According to ML-DFT (PBEsol), La4CuS2 [Cmcm] has an intrinsic resistivity at 300 K of 119 uOhm cm.
According to ML-DFT (r2SCAN), the crystalline W3AlN4/a-HfO2 interface (remark: a learned potential made the glass) has a work of adhesion W_ad for rigid separation of 2.1 J m-2.
According to ML-DFT (r2SCAN), monoclinic CaLiPO3F·H2O [P21/c, No. 14] has a hole effective mass m_h* of 15 m₀.
At the ML-DFT (r2SCAN) level, the crystalline SrTa/a-HfO2 interface (remark: a learned potential made the glass; this method failed a lab check) shows a gate electrode EWF of 3.3 eV.
At the ML-r²SCAN+rVV10 level, amorphous Se0.44W0.38As0.18 (remark: a learned potential made the glass) shows a dens. of 8.8 g/cm^3.
According to ML-r²SCAN+rVV10 with HSE06 band edges, the Mg (0001)/monolayer MoSSe (Se side down) contact (remark: this method failed a lab check) has an n-type SBH of 0.6 eV.
At the ML-DFT (r2SCAN) level, amorphous Co50Fe29Ta17W4 (remark: a learned potential made the glass) shows an energy of formation of 0.1 eV per atom.
According to ML-DFT (r2SCAN), hexagonal LiGa3B6Sb2Os12 [P-6m2, No. 187] has an estimated energy band gap of 0.0 eV.
At the ML-r²SCAN+rVV10 with HSE06 band edges level, the Ta2Se/monolayer GaSe contact (remark: this method failed a lab check) shows an n-type SBH of 0.5 eV.
According to ML-r²SCAN+rVV10 with HSE06 band edges, Ba (110) deposited on CeO2 (111) has an n-type SBH of 0.6 eV.
According to ML-DFT (r2SCAN), tetragonal Ta4GaNi [P4/mcc, No. 124] has an estimated energy band gap of 0.0 eV.
At the ML-r²SCAN+rVV10 level, amorphous aluminum silicon lutetium strontium oxynitride (Si/(Al+Si+Lu+Sr) = 0.2, Lu/(Al+Si+Lu+Sr) = 0.18, Sr/(Al+Si+Lu+Sr) = 0.03, N/(N+O) = 0.12) (remark: a learned potential made the glass) shows a dens. of 4.3 g/cm^3.
According to ML-hybrid DFT (HSE06), C on P's site in ZnSnAsP [I212121] (remark: further charges may be stable) has an ε(0/-) − E_v of 0.0 eV.
At the ML-DFT (r2SCAN) level, cubic CaAgAuBi [F-43m, No. 216] shows a Drude plasma energy ħΩ_p of 5.6 eV.
According to ML-DFT (r2SCAN), triclinic Ti7Te(CO3)16 [P-1, No. 2] has a bulk elastic modulus of 30 GPa.
According to ML-hybrid DFT (HSE06), monoclinic ZrTe2S6 [C2/m, No. 12] has an estimated energy band gap of 1.4 eV.
At the ML-r²SCAN+rVV10 with HSE06 band edges level, orthorhombic Zn2SnO4 (010) [spinel (110)] with a hexagonal MnSb (10-11) overlayer (remark: this method failed a lab check) shows an n-type SBH of 0.2 eV.
At the ML-r²SCAN+rVV10 level, amorphous Ge0.68Se0.27Sb0.05 (remark: a learned potential made the glass) shows an E of 53 GPa.
At the ML-DFT (r2SCAN) level, the (001) surface of monoclinic HfTi7AgSn2 [P2/m, No. 10] shows a γ_surf of 1.5 J m-2.
According to ML-DFT (r2SCAN), HfCdPt5 [Pm-3m] has an intrinsic resistivity at 300 K of 17 uOhm cm.
According to ML-DFT (r2SCAN), trigonal V2WF2 [P-3m1, No. 164] has a rigidity modulus of 38 GPa.
According to ML-r²SCAN+rVV10, monoclinic HgZnAs4 [Pc, No. 7] (at a temperature of 300 K) has a phonon thermal conductivity of the isotopically pure crystal of 1.5 W/(m·K).
According to ML-DFT (r2SCAN), a film of CoSn2 on 6H-SiC (0001) has an interfacial energy γ of 1.4 J m-2.
At the ML-r²SCAN+U level, monoclinic Ba3V4(PS4)6 [P21, No. 4] shows a hole effective mass m_h* of 10 m₀.